Estimates, from a fitted model

Columns: ML-estimated band gap [electronvolts]; ML-estimated thermal conductivity [W m⁻¹ K⁻¹]
Gd₁.₂₄Sm₀.₇₆Te₂S = 1.01 0.92
Ba₃Sb₂Te₄O₁₆ = 3.63 1.39
Cs₂CuCl₃.₅₁Br₀.₄₉ = 2.00 0.64
Rb₂CdSi₀.₈Ge₀.₂O₄ = 3.95 1.34
Ga₁.₈Al₀.₂Sn₂O₇ = 4.14 6.0
GdRbSiS₄ (#19) = 3.77 1.07
K4(ZrTe5)3 = 0.89 1.42
RuCd₃O₆ = 1.12 2.53
La2V0.9Mn0.1CoO6 = 0.45 2.25
Ba₃Ta₀.₈Nb₁.₂ZnO₉ = 3.83 2.09
Si₀.₂₈Sn₀.₇₂ = 0.46 6.4
TiCs₂Br₂I₄ = 1.07 0.388
NaHgAs₀.₀₃P₂.₉₇S₉ = 2.60 0.85
ZrCoBi₀.₈Sn₀.₂ = 0.55 7.4
MgNaP = 1.88 4.54
PrNa₃Si₂O₇ = 5.56 1.55
CeBaN₂ = 1.58 3.80
Rb6P0.26Nb3.74S25 = 2.01 1.00
Mo₂Nd₃SrBr₃O₉ = 2.24 2.06
Zn₃Tl₂Se₄ (#15) = 1.95 0.87
Er₂Mn₂O₆.₉₄Se₀.₀₆ (#227) = 1.87 3.41
V7Li4I2O = 1.02 3.31
La₂SiCO₇ = 6.49 2.29
Bi₂Te₀.₆₄Se₂.₃₆ = 0.27 1.00
SnBaLa₂O₆ = 4.37 2.22
Lu₀.₆Nd₀.₄VO₄ (#141) = 3.60 6.7
Al₀.₇Yb₀.₃N = 3.08 12.3
ZnHg2S3 (Pnma) = 1.43 0.92
MgP₂Zn₂ = 1.62 3.58
In0.03Sn0.97O2 = 3.88 63
ScCsS₂ = 3.18 1.78
Si₂.₉₁Ge₀.₀₉H₂ = 1.76 7.0